## LuZn electrode on ZrO2
ML-r2SCAN meta-GGA results
remark: a learned potential made the glass; this method failed a lab check
Φm,eff: 3.60 eV